Values estimated by a neural network (not simulated directly):

formula & space group & case & functional & remark & result \\
\hline
HgAs$_{2}$ & P-3m1 & oxygen substituting for arsenic & an ML model of the study of a defect (r2SCAN, against HSE06's band edges) & further charges may be stable & formation energy of the defect with the Fermi level at mid-gap, under growth conditions that favour it 1.65 eV \\
Rh(001) on ZrO2(210) (polar orthorhombic hafnia structure) & - & - & ML-r2SCAN+rVV10 with HSE06 band edges & - & barrier height Φ$_{Bn}$ 2.47 eV \\
K$_{2}$ZnSnTe$_{4}$ & I-42m & (211)-oriented surface & ML-r2SCAN & - & surface energy σ 0.28 J m-2 \\
K3Sb3O6(BO3)2 & P-62m & (0001) surface & ML-r2SCAN & - & surface energy σ 0.94 J m-2 \\
Fm-3m LiCl(100) on Pm-3m BaZrO3(110) & - & - & ML-r2SCAN+rVV10 with HSE06 band edges & - & valence band offset of LiCl with respect to BaZrO$_{3}$ -0.59 eV \\
ZnO (0001)–Pt$_{3}$Pb interface & - & - & ML-r2SCAN & - & specific interface energy γ$_{i}$ 0.78 J m-2 \\
amorphous Ta$_{0.83}$Nb$_{0.17}$O$_{2.5}$ & - & - & ML-r2SCAN+rVV10 & a learned potential made the glass & formation energy -3.00 eV/atom \\
V$_{2}$Co$_{2}$Be$_{3}$B$_{4}$ & Fmmm & - & ML-PBEsol & - & G 141 GPa \\